# Approximate values from a learned model for known or invented materials

Calculations on Sr2Pd3Sb (R-3m) with ML-r2SCAN yield an unscreened plasma frequency of 4.33 eV.
With an ML model of the study of a defect (r2SCAN, against HSE06's band edges), we obtain for Cr on Mg's site in Mg8ZnN6 (P63/mcm) (remark: further charges may be stable) a ΔHf of the defect at EF = E_VBM + Eg/2 in its most favorable growth limit of 1.12 eV.
With ML-HSE06 + spin-orbit coupling, we obtain for In0.8125Al0.1875As/In0.375Al0.625As on InP(001) (remark: this method failed a lab check) a conduction band offset ΔEc (positive if lower in the first layer) of 0.60 eV.
With ML-r2SCAN, we obtain for Rh5Al (Cm) an estimated band-gap energy of 0.00 eV.
Calculations on amorphous Sc0.9Zn0.1O1.45 on GaN with ML-r2SCAN with hybrid band edges (remark: a learned potential made the glass; this method failed a lab check) yield a conduction band offset ΔEc (positive if lower in the semiconductor) of 1.63 eV.
Calculations on VW (Fd-3m) with ML-r2SCAN yield an estimated band-gap energy of 0.00 eV.
With an ML model of the study of adsorption in HSE06 (starting from r2SCAN's structures), we obtain for ScHf2N(0001) (P6_3/mmc) an Ead of O using HSE06 of -3.74 eV.
Calculations on VIn14FeSi5 (P1) with ML-vdW-DF3-opt2 yield an estimated band-gap energy of 0.00 eV.
With ML-HSE06, we obtain for Nb on Hf's site in CsHfCl5 (Cmce) (remark: further charges may be stable) a charge-state transition level (+/0) referenced to the VBM of 2.51 eV.
Calculations on the (312) surface of CdIn2SnBi4 (I-42m) with ML-RPBE yield a chlorine adsorption energy calculated with the RPBE functional of -0.49 eV.
Calculations on TmNiSb (110) (F-43m) with a CdSe (110) (F-43m) overlayer with ML-r2SCAN+rVV10 (remark: this method failed a lab check) yield a work of interfacial separation of 1.69 J/m^2.
With ML-r2SCAN, we obtain for amorphous Zr0.58Ni0.25Ti0.17 (remark: a learned potential made the glass) a mass density ρm of 6.68 g cm⁻³.